Approximate values from a learned model for real and hypothetical materials:

compound  symmetry  system  method  remark  result
Zr6ZnFeSb4 (zirconium zinc iron antimonide)  No. 12  -  ML-DFT (r2SCAN)  -  bulk modulus 110 GPa
VCrGa2  Fm-3m  (211) surface  ML-RPBE  -  adsorption energy of O by RPBE -0.99 eV
Se–S glass (67 at.% Se and 33 at.% S)  -  -  ML-r²SCAN+rVV10  a learned potential made the glass  density 3.50 g/cm³
Ga–Si–Te–S glass (14 at.% Ga, 61 at.% Si, 19 at.% Te and 6 at.% S)  -  -  ML-r²SCAN+D3  a learned potential made the glass  predicted gap without tail states 1.47 eV
SnO2  Pca21  interstitial H  ML-r²SCAN with HSE06 band edges  further charges may be stable  transition level above valence band (+1/0) 2.92 eV
Ti0.37Al0.36Te0.27Ox glass  -  -  an ML model of a learned potential  -  density 4.00 g/cm³
Hf4Zr3N8 (hafnium zirconium nitride)  No. 12  -  ML-DFT (r2SCAN)  -  plasma frequency 5.55 eV
HoRa2AsO6  No. 12  -  ML-hybrid DFT (HSE06)  4f levels left out  predicted band gap 5.08 eV